Estimated by a model fitted to DFT

| Formula | Space group | Case | Method | Remark | Result |
|---|---|---|---|---|---|
| zircon (ZrSiO4) | - | complex of tantalum in place of one zirconium atom and a V_Zr vacancy | surrogate HSE06 | shallow levels aren't counted | thermodynamic +1/-1 level above the valence band 1.32 eV |
| β-Ga2O3 | - | complex of P substituting for O and the V_Ga defect at nearest-neighbour separation | ML-estimated HSE06 | - | binding energy with pair and constituents neutral 5.71 eV |
| low quartz (SiO2) | - | complex of a single C atom replacing Si and a single Li interstitial at nearest-neighbour separation | estimated HSE06 | - | binding energy (positive if they attract) (C_Si(0) + Li_i(0) → C_Si–Li_i(0)) 1.89 eV |
| silicon | - | nearest-neighbor pair of a Li_i interstitial and an extra, interstitial Cl atom | surrogate HSE06 | - | binding energy (positive if they attract) (Fermi level at the valence band's top) -0.04 eV |
| Ge | - | 0 state of the Hf interstitial, diamond-cubic | ML-predicted HSE06 | - | migration barrier 1.77 eV |
| B3 AlAs | - | N atom at an interstitial site beside a W atom occupying an Al site | estimated HSE06 | - | binding energy (Fermi level at the valence band's top) 0.56 eV |
| 3C-SiC | F-43m | substitutional Ge on the C sublattice paired with a Ta_C substitution | ML-predicted HSE06 | - | binding energy (positive if they attract) (Ge_C(+1) + Ta_C(+1) → Ge_C–Ta_C(+2)) 0.11 eV |
| monoclinic ZrO2 | - | Si on Zr's site next to Zn on Zr's site | surrogate HSE06 | - | binding energy (positive if they attract) (Si_Zr(0) + Zn_Zr(-2) → Si_Zr–Zn_Zr(-2)) 0.68 eV |
| C-type Y2O3 | - | complex of Se substituting for O and one B atom in place of a host Y atom at nearest-neighbour separation | ML-HSE06 | - | binding energy (positive if they attract) (B_Y(-1) + Se_O(0) → B_Y–Se_O(-1)) 1.51 eV |
| GaP | F-43m | I hopping via vacancies, zinc-blende, on P's site, paired with a vacancy of P, charge -1 | estimated r2SCAN | - | kinetic barrier to long-range diffusion 3.22 eV |
| monoclinic HfO2 | - | Ta on the Hf sublattice in the first coordination shell of W at a site normally held by Hf | ML-estimated HSE06 | - | stabilization energy of the pair in Ta_Hf(+1) + W_Hf(+2) → Ta_Hf–W_Hf(+3) -0.27 eV |
| C | Fd-3m | nearest-neighbor pair of interstitial O and a Ni atom at an interstitial site | ML-estimated HSE06 | - | neutral complex dissociation energy 1.63 eV |
| GeO2 | P3121 | mobile interstitial B [-1], α-quartz | ML-r2SCAN | - | kinetic barrier to long-range diffusion 2.01 eV |
| bulk hexagonal BN | - | Si on the B site paired with a Co interstitial | ML-estimated HSE06 | - | fixed-charge binding energy (q = +3) -1.77 eV |
| alpha-CaF2 | - | nearest-neighbor pair of interstitial hydrogen and substitutional yttrium on the calcium sublattice | estimated HSE06 | shallow levels aren't counted | 0/-2 level, VBM-referenced 9.43 eV |
| InGaZnO4 | P2/m | vacant Ga site directly beside one Ag atom in place of a host Zn atom, an ordered alloy | ML-estimated HSE06 | shallow levels aren't counted | +2/+1 charge-state transition energy above the VBM 0.12 eV |
| rhombohedral LaAlO3 | - | complex of the W-on-La substitution and P on the O sublattice at nearest-neighbour separation | ML-HSE06 | shallow levels aren't counted | -2/-3 ionization level above the VBM 5.18 eV |
| α-Al2O3 | - | Ca on Al's site next to Cu on Al's site | ML-estimated HSE06 | shallow levels aren't counted | transition level for -2/-3 relative to the VBM 4.55 eV |
| zinc-blende InP | - | complex of C on the P sublattice and an extra Cl atom between lattice sites at nearest-neighbour separation | ML-predicted HSE06 | - | stabilization energy of the pair in C_P(-1) + Cl_i(+1) → C_P–Cl_i(0) 1.05 eV |
| HfZrO4 | Pc | Re in place of one Zr atom beside Ga substituting for Hf, an ordered alloy | surrogate HSE06 | - | equilibrium binding energy at mid-gap 0.54 eV |
| bixbyite In2O3 | - | calcium on the indium site paired with yttrium replacing an indium atom | surrogate HSE06 | - | binding energy of the neutral pair 0.09 eV |
| wurtzite GaN | P63mc | N replacing a Ga atom next to a Be_i interstitial | ML-estimated HSE06 | shallow levels aren't counted | energy of the 0/-1 transition above the valence band top 2.96 eV |
| orthorhombic Si2N2O | - | vacancy-assisted C on N sites (with V_N) in the 0 charge state | ML-predicted r2SCAN | - | rate-limiting migration barrier 4.51 eV |
| hexagonal La2O3 | - | first-neighbour pair formed by one C atom in place of a host O atom and Hf at a site normally held by La | ML-HSE06 | shallow levels aren't counted | transition level for +7/+5 relative to the VBM 2.31 eV |